| crystal | space group | case | method | remark | result |
|---|---|---|---|---|---|
| Y₈Si₃OSe₄ | C2/m, #12 | - | ML-r2SCAN+rVV10 | - | ħω_p 3.14 eV |
| iridium | P6₃/mmc, #194 | carbon dissolved at low concentration | ML-r2SCAN | - | solution enthalpy referenced to the pure solute element 2.62 eV |
| BaLa4MoNO8 | P312 | - | ML-r2SCAN | - | estimated electronic band gap 0.55 eV |
| Hg₆AlTi₉NaSe₂₆ | P2₁3, #198 | - | ML-r2SCAN+rVV10 | - | estimated electronic band gap 0.81 eV |
| TaZr₄O₂ | Cmcm, #63 | - | ML-r2SCAN | - | ħω_p 3.13 eV |
| CoAl(110)/CaWO₄(112) interface | - | - | ML-r2SCAN+rVV10 | this method failed a lab check | separation work 0.75 J/m2 |
| Au₇GaMg₈Sr | I4̄m2, #119 | (110) surface | ML-r2SCAN | - | workfunction 3.62 eV |
| Ag₂CdCo | P4/mmm, #123 | - | ML-r2SCAN | - | formation enthalpy 0.17 eV per atom |
| crystalline Ta₃TiN₄ gate on a-Al₂O₃, interfacial oxygen 2 nm⁻² | - | - | ML-r2SCAN | a learned potential made the glass; this method failed a lab check | Φm,eff 5.03 eV |
| ZrZnN₂ | R3̄m, #166 | neutral V_N defect, μ_N at the N-rich limit | ML-r2SCAN | - | ΔEf 2.82 eV |
| junction between Ga₀.₅₆₂₅In₀.₄₃₇₅As and In₀.₀₆₂₅Al₀.₁₂₅Ga₀.₈₁₂₅As, coherently strained to (001)-oriented GaAs | - | - | ML-HSE06+SOC | this method failed a lab check | conduction band offset (In₀.₀₆₂₅Al₀.₁₂₅Ga₀.₈₁₂₅As relative to In₀.₄₃₇₅Ga₀.₅₆₂₅As) 0.36 eV |
| Al₂Pd₃Hf₃ | Cmcm, #63 | - | ML-r2SCAN | - | formation enthalpy -0.68 eV per atom |
| VNb₇As₂₀S₆O₄₂ | P1, #1 | - | ML-r2SCAN and HSE06 | - | high-frequency relative permittivity 4.44 |
| Co(0001)/CuAlO₂(011̄2) interface | - | - | ML-r2SCAN+rVV10 | this method failed a lab check | separation work 1.45 J/m2 |
| SrCaMg2Cd2O6 | P-1 | temperature: 300 | ML-r2SCAN | - | directionally averaged lattice thermal conductivity κl at 300 K for a monoisotopic composition (Peierls–Boltzmann equation, r2SCAN) 3.7 W m-1 K-1 |
| NpLiKTe₃ | P2₁/m, #11 | pair of Li_K and K_Li antisite defects, charge: 0 | ML-r2SCAN+rVV10 | - | energy cost of swapping two nearby atoms 1.00 eV |
| amorphous Zn61Sb33Sn6 oxide | - | - | ML-r2SCAN+rVV10 | a learned potential made the glass | energy of formation ΔEf -1.61 eV per atom |
| Pr₂Ba₃Se₂SO₁₁ | P2₁/m, #11 | F_O defect, defect formation energy minimized over growth conditions | ML-r2SCAN with HSE06 band edges | further charges may be stable | defect formation energy with EF halfway between the VBM and CBM 1.24 eV |
| Fe₅₇Zr₂₁Al₇B₁₅ metallic glass | - | - | ML-r2SCAN | a learned potential made the glass | mass density ρm 6.78 g/cm³ |
| cobalt rhodium oxide | P3̄m1, #164 | - | ML-r2SCAN+U | without LO-TO splitting | highest phonon wavenumber at q = 0 (without LO–TO splitting) 633 cm-1 |
| CuAu(001) with a Co₂B(101) overlayer, coincidence cell 2 | - | - | ML-r2SCAN+rVV10 | this method failed a lab check | ideal work of separation (W_sep) 3.94 J/m2 |
| ZrW₂(100) on top of MgSc₂S₄(100) | - | - | ML-r2SCAN+rVV10 with HSE06 band edges | this method failed a lab check | Schottky barrier to the conduction band 0.25 eV |
| zinc telluride | Pnma, #62 | (100) surface, from the bulk band edges | ML-r2SCAN+rVV10 | - | ionization potential 5.25 eV |
| VCo₃Se₄ | R3m, #160 | - | ML-r2SCAN | - | high-frequency relative permittivity 10.7 |
| Ni(100) on top of Ga₂AsP(100) [zincblende (110)] | - | - | ML-r2SCAN+rVV10 with HSE06 band edges | this method failed a lab check | Schottky barrier to the conduction band 0.94 eV |
| Ti | P63/mmc | dilute Ga solute | ML-r2SCAN | - | solution enthalpy referenced to the pure solute element -1.15 eV |
| CoGa3Si2O10 | P21212 | - | ML-r2SCAN | - | formation enthalpy -2.26 eV per atom |
| ScBe₃N₃ | P3̄1m, #162 | - | ML-r2SCAN | - | formation enthalpy -1.37 eV per atom |
| ordered Ge₀.₅Si₀.₅O₂ | P3₁21, #152 | Oᵢ defect | ML-r2SCAN with HSE06 band edges | further charges may be stable | trap level Et − Ev (+/0) 1.52 eV |
| Al₈Cr₄Nd | I4/mmm, #139 | - | ML-r2SCAN | - | incompressibility 94 GPa |
| BiCu₂SiS₄ | Pmn2₁, #31 | - | ML-r2SCAN | - | directionally averaged lattice thermal conductivity κl at 300 K for a monoisotopic composition (Peierls–Boltzmann equation, r2SCAN) 1.80 W m-1 K-1 |
| amorphous 39.8ZrO₂·39.8HfO₂·13.9La₂O₃·6.6Al₂O₃ | - | - | ML-r2SCAN+rVV10 | a learned potential made the glass | mass density ρm 6.77 g/cm³ |